{"compound": "LiCdGaF6", "space_group": "P-31c", "method": "ML-DFT-HSE06", "predicted VBM–CBM gap [eV]": 6.85}
{"compound": "Ba10Ca7GaBi15H14", "space_group": "Pmm2", "method": "ML-DFT-HSE06", "predicted VBM–CBM gap [eV]": 0.00}
{"compound": "Na2Ca2ScInN4", "space_group": "P21", "method": "ML-DFT-HSE06", "predicted VBM–CBM gap [eV]": 2.40}
{"compound": "Bi2HgS4", "space_group": "R-3m", "method": "ML-HSE06+D3", "predicted VBM–CBM gap [eV]": 1.26}
{"compound": "GaLa3O6", "space_group": "R-3c", "method": "ML-PBE0", "predicted VBM–CBM gap [eV]": 5.96}
{"compound": "RaNb2O6", "space_group": "R-3c", "method": "ML-DFT-HSE06", "predicted VBM–CBM gap [eV]": 4.36}
{"compound": "Li14AlNi8F33", "space_group": "Imma", "method": "ML-DFT-HSE06", "predicted VBM–CBM gap [eV]": 6.14}
{"compound": "Ag3Ge6Bi3Sb8Se4", "space_group": "I4/m", "method": "ML-DFT-HSE06", "predicted VBM–CBM gap [eV]": 0.32}
{"compound": "LiCaBe2(BO3)2F", "space_group": "P-31c", "method": "ML-DFT-HSE06", "predicted VBM–CBM gap [eV]": 7.67}
{"compound": "RaAlO(BO3)", "space_group": "Cccm", "method": "ML-DFT-HSE06", "predicted VBM–CBM gap [eV]": 5.76}
{"compound": "Ag2Mn3Sc5O10", "space_group": "C2/m", "method": "ML-GW (G0W0@r2SCAN)", "predicted VBM–CBM gap [eV]": 2.46}
{"compound": "Mg8Hg7PbSi16P32", "space_group": "I-4", "method": "ML-HSEsol", "predicted VBM–CBM gap [eV]": 0.75}
{"compound": "Rb3KOs2O8", "space_group": "P-3m1", "method": "ML-DFT-HSE06", "predicted VBM–CBM gap [eV]": 2.47}
{"compound": "AlMnO2", "space_group": "P2/c", "method": "ML-DFT-HSE06", "predicted VBM–CBM gap [eV]": 0.07}
{"compound": "CaAsO3", "space_group": "P-1", "method": "ML-GW (G0W0@r2SCAN)", "predicted VBM–CBM gap [eV]": 6.72}
{"compound": "Ba2GeAsN", "space_group": "P21/m", "method": "ML-DFT-HSE06", "predicted VBM–CBM gap [eV]": 0.00}